# Values estimated by a neural network for known or invented materials (not calculations)

ML-PBEsol + spin-orbit coupling run on MgZrTi (Cmcm) finished: resistivity ρ at 300 K = 63 μΩ cm
ML-DFT-r2SCAN run on CaCo5P3 (Cmcm) finished: resistivity ρ at 300 K = 78 μΩ cm
ML-DFT-r2SCAN run on Y5Hf3N8 (R-3m) finished: resistivity ρ at 300 K = 13.5 μΩ cm
ML-DFT-r2SCAN run on VNiP (P-62m) finished: resistivity ρ at 300 K = 88 μΩ cm
ML-DFT-r2SCAN run on vanadium nitride (VN) (Fm-3m) finished: resistivity ρ at 300 K = 34.8 μΩ cm
ML-DFT-r2SCAN run on Nb5Pd6 (P63/mcm) finished: resistivity ρ at 300 K = 95 μΩ cm
ML-DFT-r2SCAN run on KNa2 (P63/mmc) finished: resistivity ρ at 300 K = 10.9 μΩ cm
ML-DFT-r2SCAN run on Sr3Ir4Ca4 (I-43m) finished: resistivity ρ at 300 K = 77 μΩ cm
ML-DFT-r2SCAN run on HfCu2P2 (P-3m1) finished: resistivity ρ at 300 K = 22.5 μΩ cm
ML-DFT-r2SCAN run on Sc6MnP2 (P-62m) finished: resistivity ρ at 300 K = 111 μΩ cm
ML-PBEsol + spin-orbit coupling run on Sc4MgNi5 (P4/mmm) finished: resistivity ρ at 300 K = 12.2 μΩ cm
ML-DFT-r2SCAN run on Mg8AgSn2 (C2/m) finished: resistivity ρ at 300 K = 21.8 μΩ cm